{"formula": "NbNiRh₂", "sg": "P6₃/mmc", "case": "(101̄1) surface", "xc": "ML-DFT-r2SCAN", "γ_surf [J m⁻²]": 2.7}
{"formula": "orthorhombic LaAsTe(101) grown on cubic magnesium aluminate (100)", "xc": "ML-r2SCAN+rVV10 with HSE06 band edges", "valence-band edge of LaAsTe above that of MgAl₂O₄ [eV]": 4.4}
{"formula": "CaBiVO₆", "sg": "P3̄1c", "xc": "ML-r2SCAN and HSE06", "low-frequency dielectric constant": 23}
{"formula": "Cs3Er2Br9", "sg": "R-3c", "xc": "ML-r2SCAN+rVV10", "shear modulus μ [GPa]": 8}
{"formula": "a-(La₂O₃)₀.₇₁(Ta₂O₅)₀.₂₆(Al₂O₃)₀.₀₃", "xc": "ML-DFT-r2SCAN", "remark": "a learned potential made the glass", "static dielectric constant": 24}
{"formula": "W₃Nb", "sg": "Pm3̄n", "case": "(310) surface", "xc": "ML-r2SCAN+rVV10", "electron work function [eV]": 4.4}
{"formula": "YIrAs", "sg": "P63/mmc", "xc": "ML-DFT-r2SCAN", "plasma frequency [eV]": 5.0}
{"formula": "ScIn₇N₈", "sg": "P3m1", "xc": "ML-DFT-r2SCAN", "electronic contribution to the dielectric constant from r2SCAN": 7.6}
{"formula": "KBa₂P₅O₁₅", "sg": "Pc", "xc": "ML-DFT-r2SCAN", "hole effective mass m_h* [m_e]": 26}
{"formula": "TiAl(101) on ZnF2(110) (rutile structure)", "xc": "ML-r2SCAN+rVV10 with HSE06 band edges", "E_c − E_F at the interface [eV]": 1.2}
{"formula": "1L-Sb₂Te₃/zirconium silicon telluride interface", "xc": "ML-r2SCAN+rVV10", "unrelaxed work of separation W_sep [J m⁻²]": 0.3}
{"formula": "Zr₂₆RuO₅₄", "sg": "Fm3̄m", "case": "(111) surface", "xc": "ML-RPBE", "DFT (RPBE) adsorption energy for H* [eV]": -0.4}
{"formula": "Cs₃Nb₂SbO₆F₆", "sg": "P2/c", "case": "Ni substitutional on Sb (Ni_Sb)", "xc": "an ML model of the study of a defect (r2SCAN, against HSE06's band edges, with one trapped carrier's self-interaction removed)", "remark": "further charges may be stable", "energy of formation of the defect with the Fermi energy at the gap centre, in the growth limit that favours it [eV]": 2.1}
{"formula": "LiCdNp₂O₈", "sg": "C2/m", "xc": "ML-DFT-r2SCAN", "predicted VBM–CBM gap [eV]": 0.6}
{"formula": "amorphous Si44Mg26Al19La11 oxide", "xc": "an ML model of a learned potential", "mass density (ρ) [g cm⁻³]": 3.1}
{"formula": "NdCuTe₂", "sg": "P2₁/c", "case": "(001) surface", "xc": "ML-DFT-r2SCAN", "remark": "4f levels left out", "ionisation energy [eV]": 5.0}